K2AgAs in Cmcm
functional: ML-G0W0 with spin-orbit coupling
estimated band-gap energy: 2.03 eV

Na2CoPd2S4 in Fmmm
functional: ML-HSE06
estimated band-gap energy: 1.53 eV

ordered Ba2.5Sr0.5Bi2 in P-1
functional: ML-HSE06
estimated band-gap energy: 0.73 eV

KGd(AsO4)(OH) in P-1
functional: ML-HSE06
estimated band-gap energy: 5.89 eV

ordered Cs2Mg0.5Cd0.5Sn in C2/m
functional: ML-HSE06
estimated band-gap energy: 0.61 eV

Na2PdO3 in C2/m
functional: ML-HSE06
estimated band-gap energy: 2.83 eV

K6CaBr8 in Fm-3m
functional: ML-HSE06
estimated band-gap energy: 5.76 eV

Rb3Pb2NpS6 in Cc
functional: ML-HSE06
estimated band-gap energy: 1.48 eV

Li2CaZnSn3O9 in P4/nmm
functional: ML-GW (G₀W₀@r2SCAN)
estimated band-gap energy: 4.23 eV

K5ReO6 in C2
functional: ML-HSE06
estimated band-gap energy: 3.74 eV

RbAg2SbSO3 in P-1
functional: ML-HSE06
estimated band-gap energy: 1.93 eV

Al2SiO5 in R32
functional: ML-HSE06
estimated band-gap energy: 7.29 eV

ordered Ba0.5Sr0.5O2 in Cmmm
functional: ML-G0W0 with spin-orbit coupling
estimated band-gap energy: 5.25 eV

ordered BaLa2Sb3.5As1.5 in I-4m2
functional: ML-HSE06
estimated band-gap energy: 0.00 eV

Tl2CuReSn2Br9 in C2/m
functional: ML-HSE06
estimated band-gap energy: 1.88 eV

Ag5GaSi2O8 in P-4
functional: ML-HSE06
estimated band-gap energy: 1.78 eV

GeC in I4cm
functional: ML-HSE06
estimated band-gap energy: 2.31 eV

RbCO2N4 in C2/c
functional: ML-HSE06
estimated band-gap energy: 2.25 eV

Na3Tl3PH3O7 in P1
functional: ML-GW (G₀W₀@r2SCAN)
estimated band-gap energy: 4.25 eV

PbB2O4 in P21/c
functional: ML-HSE06
estimated band-gap energy: 4.98 eV

HfSnSe in R-3m
functional: ML-HSE06
estimated band-gap energy: 0.00 eV

Sc4AlN3 in P63/mmc
functional: ML-HSE06
estimated band-gap energy: 0.00 eV

La2TeO6 in I4/mmm
functional: ML-HSE06
estimated band-gap energy: 4.47 eV

Ba3FeZn in Pm-3m
functional: ML-HSE06
estimated band-gap energy: 0.00 eV

LaScBi2O8 in P2/c
functional: ML-HSE06
estimated band-gap energy: 2.47 eV

Na3LaCe2Te6 in C2/m
functional: ML-HSE06
estimated band-gap energy: 2.57 eV

KLuW2O8 in P-1
functional: ML-HSE06
estimated band-gap energy: 5.11 eV

Pu2Cu3Si4O13 in C2/c
functional: ML-HSE06
estimated band-gap energy: 1.10 eV

LiTl2Sb15S24 in I-42m
functional: ML-HSE06
estimated band-gap energy: 1.82 eV

Ca2Mn8CuH3N6 in C2/m
functional: ML-HSE06
estimated band-gap energy: 0.46 eV

Cs3Ca2H7 in I4/mmm
functional: ML-HSE06
estimated band-gap energy: 4.14 eV

SrCa2O3 in P-3m1
functional: ML-HSE06
estimated band-gap energy: 5.01 eV